# A fitted model's guesses for real and hypothetical materials (not simulated directly)

[ML-r2SCAN+U] CrGaFe7Si6O25 (space group P4122): stiffness coefficient c66 = 75.6 GPa
[ML-r2SCAN] orthorhombic W4Pd3Ni (space group Pmmm): stiffness coefficient c66 = 154.1 GPa
[ML-r2SCAN] tetragonal SMo4Y5 (space group P4/mmm): stiffness coefficient c66 = 42.2 GPa
[ML-r2SCAN] Sr2YZn2BO7 (space group Ima2): stiffness coefficient c66 = 48.6 GPa
[ML-r2SCAN] BaIrZnSi2 (space group P4/mmm): stiffness coefficient c66 = 42.1 GPa
[ML-r2SCAN] orthorhombic SrB2C (space group Pbam): stiffness coefficient c66 = 115.1 GPa
[ML-r2SCAN] monoclinic Ag2AlF7 (space group C2/c): stiffness coefficient c66 = 20.3 GPa
[ML-r2SCAN] tetragonal Mg2Ta12Si7Ni6Mo3 (space group P4/mcc): stiffness coefficient c66 = 110.0 GPa
[ML-r2SCAN and HSE06] orthorhombic RbNd28NpC3O46 (space group Pmn21): stiffness coefficient c66 = 48.5 GPa
[ML-r2SCAN] monoclinic Ba3CaHf4O12 (space group Pm): stiffness coefficient c66 = 96.2 GPa
[ML-r2SCAN] orthorhombic Sc4Mn3Al3VRu (space group Pmmm): stiffness coefficient c66 = 76.9 GPa
[ML-r2SCAN] orthorhombic Ir2PdZn8 (space group Immm): stiffness coefficient c66 = 64.1 GPa
[ML-r2SCAN] Ti4AsTe4 (space group I4/m): stiffness coefficient c66 = 36.8 GPa
[ML-r2SCAN+rVV10] orthorhombic PCl5 (space group Pbcm): stiffness coefficient c66 = 2.7 GPa
[ML-r2SCAN] tetragonal Zr2TiRu3 (space group P4/mmm): stiffness coefficient c66 = 73.3 GPa
[ML-r2SCAN] tetragonal YTh2Sc3Pd4 (space group P4/mbm): stiffness coefficient c66 = 27.3 GPa
[ML-r2SCAN+U] orthorhombic Sr3SnBF11 (space group Pnma): stiffness coefficient c66 = 22.1 GPa
[ML-r2SCAN] monoclinic Cs2U2Te2S13 (space group C2): stiffness coefficient c66 = 7.1 GPa
[ML-r2SCAN] orthorhombic Sc2TaVHf4 (space group Cmcm): stiffness coefficient c66 = 45.8 GPa
[ML-r2SCAN+rVV10] Ba4SnTeSe2 (space group P2/m): stiffness coefficient c66 = 20.3 GPa
[ML-r2SCAN] monoclinic Ni6Ir2Si (space group C2/m): stiffness coefficient c66 = 134.4 GPa
[ML-r2SCAN+rVV10 and r2SCAN] tetragonal Ce3Ag4Ge4SbTe16 (space group I-4): stiffness coefficient c66 = 17.6 GPa
[ML-r2SCAN] DyGa10Pd3Au3 (space group P-1): stiffness coefficient c66 = 36.9 GPa
[ML-r2SCAN+rVV10] CdH2S4O14 (space group P21/c): stiffness coefficient c66 = 13.8 GPa